Estimates, from a fitted model

Table. ML-estimated Debye temperature Θ_D [K].
RhP (rhodium monophosphide): 415
VZr$_3$: 200
BaAsCuTe$_3$: 171
Cr$_{3.74}$Pt$_{0.26}$: 530
Y$_3$Ni$_2$Tl$_2$N$_3$: 283
K$_{0.9}$Ag$_{0.1}$Fe$_2$Se$_3$: 182
Si$_4$H$_{10}$Pd: 271
SiPd$_2$C: 356
Y2Ir: 197
NaCd$_4$In$_5$S$_{12}$: 229
Ca$_{0.95}$Yb$_{0.05}$Ge$_3$: 322
ZrNbO: 430
LuPd$_5$Co: 282
Zn$_2$Sn: 250
FeCd$_3$S$_4$: 228
Fe1.35Mn1.65Si: 525
O$_{1.6}$B$_{2.4}$C: 950
PrCd2Pt: 191
LaIn2: 218
SbF$_5$ (antimony(V) fluoride) (P6$_3$/mmc): 222
F$\bar{4}$3m ZnScRh$_2$As$_2$: 289